Machine-learning estimates, not calculations

Calculations on a Fm-3m TiN(100)/P63/mmc V2GaC(0001) junction with ML-estimated r2SCAN+rVV10 yield an ideal work of separation of 3.12 J m⁻².

With ML-estimated r2SCAN+rVV10, we obtain for a P-4m2 InGaSb2(100) [zincblende (110)]/Pm-3m Sr3BiN(110) junction an ideal work of separation of 0.84 J m⁻².

Calculations on a P4/mmm CuAu(101)/P-6m2 WC(10-11) junction with ML-estimated r2SCAN+rVV10 yield an ideal work of separation of 3.23 J m⁻².

With ML-estimated r2SCAN+rVV10, we obtain for P42/mnm V8N(100) on Fd-3m ZrMo2(110) an ideal work of separation of 4.97 J m⁻².

Calculations on a P-6m2 LiPd(10-11)/Fm-3m Co2MnAl(111) junction with ML-estimated r2SCAN+rVV10 yield an ideal work of separation of 3.16 J m⁻².

With ML-estimated r2SCAN+rVV10, we obtain for a Pm-3m YbIn(111)/Fm-3m NbN(100) junction an ideal work of separation of 1.62 J m⁻².

Calculations on a P21/c LaTaO4(100)/P21/m PbTi3O7(100) junction with ML-estimated r2SCAN+rVV10 yield an ideal work of separation of 1.33 J m⁻².

Calculations on I4/mcm Cr5B3(001) on Fm-3m Rh(100) with ML-estimated r2SCAN+rVV10 yield an ideal work of separation of 6.49 J m⁻².

With ML-estimated r2SCAN+rVV10, we obtain for a Pm-3m NbRh3(100)/P212121 As2O5(100) junction (remark: this method failed a lab check: work of separation) an ideal work of separation of 3.1 J m⁻².

Calculations on a Fm-3m Co2MnSi(110)/Fm-3m LiBr(100) junction with ML-estimated r2SCAN+rVV10 (remark: this method failed a lab check: work of separation) yield an ideal work of separation of 0.4 J m⁻².

Calculations on a P63/mmc Be(10-11)/Pmn21 Cu2CdSiSe4(010) junction with ML-estimated r2SCAN+rVV10 (remark: this method failed a lab check: work of separation) yield an ideal work of separation of 0.89 J m⁻².

Calculations on a P63/mmc Mg(0001)/I4/mcm Ir3Si(101) junction with ML-estimated r2SCAN+rVV10 yield an ideal work of separation of 3.54 J m⁻².

With ML-estimated r2SCAN+rVV10, we obtain for P-3m1 TiTe2(0001) on R-3m RbHoSe2(0001) (remark: this method failed a lab check: work of separation) an ideal work of separation of 0.26 J m⁻².

Calculations on a P6/mmm ThNi2(10-11)/Pm-3m SrTiO3(110) junction with ML-estimated r2SCAN+rVV10 (remark: this method failed a lab check: work of separation) yield an ideal work of separation of 1.66 J m⁻².

With ML-estimated r2SCAN+rVV10, we obtain for La(111) on SiO2(101) (α-cristobalite structure) (remark: this method failed a lab check: a work of adhesion's change between two substrates) an ideal work of separation of 0.34 J m⁻².

Calculations on R-3m Bi(01-12) on Pm-3m MgPd(110) with ML-estimated r2SCAN+rVV10 yield an ideal work of separation of 1.42 J m⁻².